# Predictions of a model fitted to DFT for materials that may not exist (not calculations)

According to ML-r²SCAN, Y3Pd2Cu7 [R-3m] has a plasma frequency of 3.98 eV. According to ML-r²SCAN, Y2PdPt4Ga3 [P-4m2] has a plasma frequency of 3.80 eV.